Approximate values from a learned model for materials that may not exist (not calculations).

Calculations on BaTiF₆ in #148 with ML-DFT-HSE06 yield an estimated band-gap energy of 7.0 eV.
With ML-r²SCAN and r²SCAN+rVV10, we obtain for BaAg₂ZrS₄ in #23 an electronic contribution to the dielectric constant of 6.4.
With ML-DFT-r2SCAN, we obtain for Sc₆IrSn₂ in #189 a shear modulus G of 41 GPa.
Calculations on glassy As-Se-Sb-Fe (27 at.% Se, 25 at.% Sb and 19 at.% Fe, balance As) with ML-r²SCAN+rVV10 (remark: a learned potential made the glass) yield a Young's modulus of 36 GPa.
With ML-r²SCAN with HSE06 band edges, we obtain for a Co_{Zn} center in NaZnP in #129 (remark: further charges may be stable) a (+1/0) charge transition level above the VBM of 0.1 eV.
With ML-r²SCAN+rVV10, we obtain for glassy Si₃₈.₅Zr₂O₁₆N₄₃.₄ (remark: a learned potential made the glass) a mass per unit volume of 3.1 g/cm³.
With ML-DFT-HSE06, we obtain for Ga on Mg's site in Mg2GeS4 in Pnma (remark: further charges may be stable) a (0/-1) charge transition level above the VBM of 2.6 eV.
Calculations on La₂Rh₄AlSi₃ in #115 with ML-DFT-r2SCAN yield a bulk modulus K of 147 GPa.
With ML-r²SCAN with hybrid band edges, we obtain for the a-Ta₀.₆Si₀.₄O₂.₃/In₂AsP insulator-semiconductor interface (remark: a learned potential made the glass; this method failed a lab check) a conduction band offset (Ta₀.₆Si₀.₄O₂.₃ relative to In₂AsP) of 2.6 eV.
Calculations on a neutral V_{O} center in BiSc₂₂O₃₄ in #2 (under oxygen-rich conditions) with ML-DFT-r2SCAN yield a formation energy E_f of 4.5 eV.
Calculations on MgSc15V15NiPd32 in P1 with ML-DFT-r2SCAN yield an E_form of -0.6 eV atom⁻¹.
With ML-DFT-HSE06, we obtain for interstitial Sb in GaSbO4 in P2/c (remark: further charges may be stable) a (+1/0) charge transition level above the VBM of 3.5 eV.
With ML-DFT-r2SCAN, we obtain for LaC2 on Cd2SeTe(110) an interfacial energy of -0.8 J m⁻².
With ML-r²SCAN+rVV10, we obtain for BAs (100) with a Ge₃N₄ (101̄0) overlayer (remark: this method failed a lab check) a W_sep of 2.5 J m⁻².
Calculations on In0.6875Ga0.3125P/InP on Si(001) with ML-HSE06 + SOC (remark: this method failed a lab check) yield a conduction-band offset (InP minus In₀.₆₈₇₅Ga₀.₃₁₂₅P) of -0.1 eV.
Calculations on C₁₄H₁₈I₂O₂P₂ in #15 with ML-r²SCAN+rVV10 yield an electron band mass of 4 m_0.